# Neural-network predictions for materials that may not exist

We ran ML-r²SCAN+rVV10 on V(110) in contact with anti-CdI2-type Ta2C(01−12) (remark: this method failed a lab check) and found that its separation work is 4.46 J/m². When Co(0001) in contact with O-terminated delafossite-type PtCoO2(01−11) is calculated with ML-r²SCAN+rVV10 (remark: this method failed a lab check), the separation work is 2.78 J/m². We ran ML-r²SCAN+rVV10 on Pd(001) on Ta2C(01−11) (anti-CdI2 structure) (remark: this method failed a lab check) and found that its separation work is 4.57 J/m². We ran ML-r²SCAN+rVV10 on Pd(111) on B-ended ScB2(11−21) (aluminium diboride structure) (remark: this method failed a lab check) and found that its separation work is 4.43 J/m². We ran ML-r²SCAN+rVV10 on Ni(001) on TeO2(101) (paratellurite structure) (remark: this method failed a lab check) and found that its separation work is 1.49 J/m². We ran ML-r²SCAN+rVV10 on Hf(0001) in contact with Si3N4(0001) (α-silicon nitride type) (remark: this method failed a lab check) and found that its separation work is 3.65 J/m². When Au(001) in contact with cubic perovskite-type SrVO3(110) is calculated with ML-r²SCAN+rVV10 (remark: this method failed a lab check), the separation work is 0.83 J/m². When Mo(110) in contact with cubic perovskite-type KMgF3(110) is calculated with ML-r²SCAN+rVV10 (remark: this method failed a lab check), the separation work is 0.77 J/m². We ran ML-r²SCAN+rVV10 on Be(0001) in contact with fluorite-type CeO2(111) (remark: this method failed a lab check) and found that its separation work is 1.65 J/m². We ran ML-r²SCAN+rVV10 on Cu3Au(111) in contact with Sr-terminated orthorhombic perovskite-type SrHfO3(010) (remark: this method failed a lab check) and found that its separation work is 0.93 J/m². When Mg(0001) on LiTaO3(10−10) (lithium niobate structure) is calculated with ML-r²SCAN+rVV10 (remark: this method failed a lab check), the separation work is 0.85 J/m². We ran ML-r²SCAN+rVV10 on Pb(111) in contact with CrB-type TaB(111) (remark: this method failed a lab check) and found that its separation work is 1.82 J/m².